formula & method & remark & density [g/cm³] \\
\hline
Si₁₇B₇₂P₁₁ glass & ML-r2SCAN & a learned potential made the glass & 4.39 \\
Si₀.₈₆Mg₀.₁₄O₁.₁₁₁N₀.₄₉₉ glass & ML-r²SCAN+rVV10 & a learned potential made the glass & 2.64 \\
Sb₂₇Te₅₅Se₁₈ glass & ML-r²SCAN+rVV10 & a learned potential made the glass & 5.70 \\
Si₀.₇₁B₀.₂₄Zr₀.₀₅O₀.₇₅₂N₀.₇₅₂ glass & ML-r²SCAN+rVV10 & a learned potential made the glass & 2.71 \\
Sb₅Te₆₃Se₃₂ glass & ML-r²SCAN+rVV10 & a learned potential made the glass & 5.43 \\
amorphous Fe48Zr26P15Hf11 & ML-r2SCAN & a learned potential made the glass & 7.91 \\
As₂₂Sb₃₂Te₁₉Se₂₇ glass & ML-r²SCAN+rVV10 & a learned potential made the glass & 5.40 \\
As₃₅Te₅₂Se₁₃ glass & ML-r²SCAN+rVV10 & a learned potential made the glass & 5.27 \\
amorphous Hf81Sc10Ti9 oxide & ML-r²SCAN+rVV10 & a learned potential made the glass & 8.59 \\
(GeO₂)₀.₄₅(Y₂O₃)₀.₁₇₅(HfO₂)₀.₃(Ta₂O₅)₀.₀₇₅ glass & ML-r²SCAN+rVV10 & a learned potential made the glass & 6.30 \\
Si₇₄B₂₆ glass (at.%) & ML-r²SCAN+rVV10 & a learned potential made the glass & 3.99 \\
Ag₃₅Te₆₅ glass & ML-r²SCAN+rVV10 & a learned potential made the glass & 7.08 \\